compound & space group & method & result \\
\hline
NpRbS$_3$ & Pm-3m, cubic & ML-r2SCAN+rVV10 & reflectance (633 nm) 24 % \\
BaInNi & Pnma, orthorhombic & ML-r2SCAN & elastic constant (C12) 25 GPa \\
AlCuSe$_4$Si & I-4, tetragonal & ML-r2SCAN+rVV10 and r2SCAN & strongest infrared line's intensity 809 km/mol \\
La2LuMoPt3Rh & P21/m & ML-r2SCAN & rms Fermi velocity 3.6 ×10⁵ m/s \\